{"formula": "Al0.43Te0.38Ge0.19 glass", "xc": "ML-r2SCAN with HSE06's shift", "remark": "a learned potential made the glass; this method failed a lab check", "estimated optical gap E_opt from Tauc extrapolation [eV]": 1.17}
{"formula": "Al0.46B0.28Si0.26O1.63 glass", "xc": "ML-r2SCAN with HSE06's shift", "remark": "a learned potential made the glass; this method failed a lab check", "estimated optical gap E_opt from Tauc extrapolation [eV]": 6.62}
{"formula": "Si0.5Zr0.44Lu0.06O1.97 glass", "xc": "ML-r2SCAN with HSE06's shift", "remark": "a learned potential made the glass; this method failed a lab check", "estimated optical gap E_opt from Tauc extrapolation [eV]": 5.61}
{"formula": "Te0.67Ba0.33O1.67 glass", "xc": "ML-r2SCAN with HSE06's shift", "remark": "a learned potential made the glass; this method failed a lab check", "estimated optical gap E_opt from Tauc extrapolation [eV]": 3.79}
{"formula": "amorphous Zr54Hf19Si15Ta12 oxynitride with 13% N", "xc": "ML-r2SCAN with HSE06's shift", "remark": "a learned potential made the glass; this method failed a lab check", "estimated optical gap E_opt from Tauc extrapolation [eV]": 4.08}
{"formula": "Zr0.51Si0.35Bi0.14O1.93 glass", "xc": "ML-r2SCAN with HSE06's shift", "remark": "a learned potential made the glass; this method failed a lab check", "estimated optical gap E_opt from Tauc extrapolation [eV]": 4.79}
{"formula": "Ga0.87Nb0.13O1.63 glass", "xc": "ML-r2SCAN with HSE06's shift", "remark": "a learned potential made the glass; this method failed a lab check", "estimated optical gap E_opt from Tauc extrapolation [eV]": 4.05}
{"formula": "Ge0.46Te0.4Se0.14 glass", "xc": "ML-r2SCAN with HSE06's shift", "remark": "a learned potential made the glass; this method failed a lab check", "estimated optical gap E_opt from Tauc extrapolation [eV]": 0.46}
{"formula": "amorphous P17Te78In5", "xc": "ML-r2SCAN with HSE06's shift", "remark": "a learned potential made the glass; this method failed a lab check", "estimated optical gap E_opt from Tauc extrapolation [eV]": 0.54}
{"formula": "amorphous Al90N10 oxynitride with 52% N", "xc": "ML-r2SCAN with HSE06's shift", "remark": "a learned potential made the glass; this method failed a lab check", "estimated optical gap E_opt from Tauc extrapolation [eV]": 4.13}
{"formula": "amorphous Zr68Sc32 oxide", "xc": "ML-r2SCAN with HSE06's shift", "remark": "a learned potential made the glass; this method failed a lab check", "estimated optical gap E_opt from Tauc extrapolation [eV]": 5.14}
{"formula": "Al0.47Hf0.33Ta0.2O1.86 glass", "xc": "ML-r2SCAN with HSE06's shift", "remark": "a learned potential made the glass; this method failed a lab check", "estimated optical gap E_opt from Tauc extrapolation [eV]": 5.05}